In place of calculations or measurements, all entries below give a machine-learned model's estimate of what the named method would yield. Some random noise has been added.

The ML-HSE06 prediction for the binding energy of the complex (neutral defects, > 0 is attractive) of C_i–Zr_i in beta-Si3N4 is 4.8 eV.
Evaluating the Eb for neutral defects (isolated defects minus complex) for the Ta_i–H_i complex in B3 aluminium arsenide with ML-HSE06 gives about 2.3 eV.
Estimated binding energy (positive if they attract) (between neutral defects) for a Cd–vacancy defect pair (Cd_Ga–v_Ga) in zinc-blende AsGa (ML-HSE06): 0.30 eV.
Q: What is the ML-HSE06 E_b for neutral pair from neutral constituents (energy cost of separating the pair) for the Mn_Si-Cd_Si associate in Si? A: 0.5 eV.
The ML-HSE06 prediction for the association energy (neutral pair from neutral constituents, > 0 is attractive) of a tantalum dopant on a gallium site paired with a vanadium dopant on a gallium site in GaSb-I is 0.5 eV.
When a substitutional zinc atom at the plane of contact between amorphous In<sub>0.8</sub>Nb<sub>0.2</sub>O<sub>1.7</sub> and Si (100) (remark: an idealized interface; a learned potential made the glass) is treated with ML-r²SCAN, the interface segregation energy (lowest-energy interface site minus semiconductor bulk site) is about -1.1 eV.
This section concerns Ta (110)/Al<sub>2</sub>O<sub>3</sub> (11-20) (corundum structure) with 1.3e15 atoms/cm² of oxygen between film and substrate (remark: this method failed a lab check: a work of adhesion's change between two substrates), whose relaxed adhesion energy (work per area to split the interface, minimized over which surface keeps the impurity) in ML-r2SCAN+rVV10 is 2.20 J/m2.
The ML-r²SCAN number for the relaxed interfacial work of separation of the NiAl (110)-on-MoC (10-10) (tungsten carbide type) interface carrying nitrogen at a coverage of 1/3 ML (remark: not checked against measurements) is about 2.18 J/m2.
